Approximate values from a learned model for real and hypothetical materials.

At the ML-r2SCAN with HSE06 band edges level, Sn on As's site in ScAsO4 (I41/amd) (remark: further charges may be stable) shows a (+1/0) defect level above the top of the valence band of 1.1 eV.
According to ML-DD-RSH-CAM, the V_O defect in K2ScInO4 (Pnnm) (remark: further charges may be stable) has a (+1/0) defect level above the top of the valence band of 4.0 eV.
According to ML-HSE06, interstitial S in ZrCd2HgS3O2 (Cmmm) (remark: further charges may be stable) has a (+1/0) defect level above the top of the valence band of 0.7 eV.
According to ML-r2SCAN with HSE06 band edges, Cu on Sr's site in Sr2CuZn2P3 (P63/mmc) (remark: further charges may be stable) has a (+1/0) defect level above the top of the valence band of 0.0 eV.
According to ML-r2SCAN with HSE06 band edges, the Ac_In defect in Ac3In3Se4S2 (P-1) (remark: further charges may be stable) has a (+1/0) defect level above the top of the valence band of 1.2 eV.
At the ML-HSE06 level, the Sr_Lu defect in LuTaO4 (P2/c) (remark: further charges may be stable) shows a (+1/0) defect level above the top of the valence band of 0.2 eV.
At the ML-HSE06 level, interstitial H in Nb2NiRuSn2 (I-42d) (remark: further charges may be stable) shows a (+1/0) defect level above the top of the valence band of 0.5 eV.
According to ML-r2SCAN with HSE06 band edges, the Eu_Dy defect in double perovskite Sr2DyNbO6 (remark: further charges may be stable; 4f levels left out) has a (+1/0) defect level above the top of the valence band of 1.3 eV.
According to ML-r2SCAN with HSE06 band edges, the V_F defect in CsMgF3 (P6_3/mmc) (remark: further charges may be stable) has a (+1/0) defect level above the top of the valence band of 7.2 eV.
According to ML-r2SCAN+rVV10 with HSE06 band edges, Sb on Mg's site in MgZn3Te4 (P-4m2) (remark: further charges may be stable) has a (+1/0) defect level above the top of the valence band of 1.3 eV.
According to ML-r2SCAN+rVV10 with HSE06 band edges, Cs vacancy in Cs2UO2Br4 (P21/c) (remark: further charges may be stable) has a (+1/0) defect level above the top of the valence band of 0.5 eV.
According to ML-DD-RSH-CAM, the H_i defect in CaB2C2 (I4/mcm) (remark: further charges may be stable) has a (+1/0) defect level above the top of the valence band of 0.9 eV.
According to ML-r2SCAN with HSE06 band edges, interstitial H in AgCr5S8 (Cm) (remark: further charges may be stable) has a (+1/0) defect level above the top of the valence band of 1.3 eV.
At the ML-r2SCAN with HSE06 band edges level, the Zn_i defect in Zn2S3 (Pmn2_1) (remark: further charges may be stable) shows a (+1/0) defect level above the top of the valence band of 1.5 eV.
At the ML-HSE06 level, the N_O defect in In2Pd2O7 (C2/m) (remark: further charges may be stable) shows a (+1/0) defect level above the top of the valence band of 0.5 eV.
At the ML-r2SCAN with HSE06 band edges level, the Al_Mg defect in MgSn2O5 (Cmcm) (remark: further charges may be stable) shows a (+1/0) defect level above the top of the valence band of 3.5 eV.
At the ML-r2SCAN with HSE06 band edges level, the Cu_Al defect in ordered AlSb0.125As0.875 (F-43m) (remark: further charges may be stable) shows a (+1/0) defect level above the top of the valence band of 0.1 eV.
According to ML-r2SCAN with HSE06 band edges, Br on Se's site in YScO2Se (P21/m) (remark: further charges may be stable) has a (+1/0) defect level above the top of the valence band of 3.0 eV.
At the ML-r2SCAN+rVV10 with HSE06 band edges level, Pd on In's site in K2LiInAs2 (Cmce) (remark: further charges may be stable) shows a (+1/0) defect level above the top of the valence band of 0.3 eV.
At the ML-HSE06 level, the N_O defect in Ba2NdAlO5 (P2_1) (remark: further charges may be stable; 4f levels left out) shows a (+1/0) defect level above the top of the valence band of 1.6 eV.
According to ML-HSE06, the Zn_i defect in Zn2Co3IrS8 (R-3m) (remark: further charges may be stable) has a (+1/0) defect level above the top of the valence band of 1.3 eV.
According to ML-r2SCAN with HSE06 band edges, the V_Ba defect in BaSnAs2 (I-42d) (remark: further charges may be stable) has a (+1/0) defect level above the top of the valence band of 0.0 eV.
At the ML-HSE06 level, interstitial H in In3GaAs4 (P-43m) (remark: further charges may be stable) shows a (+1/0) defect level above the top of the valence band of 0.6 eV.
At the ML-HSE06 level, the P_Si defect in Ba2Si (Pnma) (remark: further charges may be stable) shows a (+1/0) defect level above the top of the valence band of 0.3 eV.